Machine-learning estimates, not calculations

[ML-predicted DFT (r2SCAN)] tetragonal ZrO₂ (P4₂/nmc, #137), O-vacancy-assisted migration of O-site Cl, q = +3: migration barrier = 1.37 eV
[ML-predicted DFT (r2SCAN)] SiGe (F-43m), Co migration by the interstitial mechanism, ordered zinc-blende, charge +1: migration barrier = 0.59 eV
[surrogate DFT (r2SCAN)] 4H-SiC (P6₃mc, #186), Biᵢ migration, q = +3: migration barrier = 3.14 eV
[estimated DFT (r2SCAN)] Sc2O3 (Ia-3), F migration by the vacancy mechanism, bixbyite, on O's site, paired with a vacancy of O, charge +3: migration barrier = 1.08 eV
[ML-DFT (r2SCAN)] corundum Al₂O₃ (R-3c, #167), Coᵢ migration, q = 0: migration barrier = 1.82 eV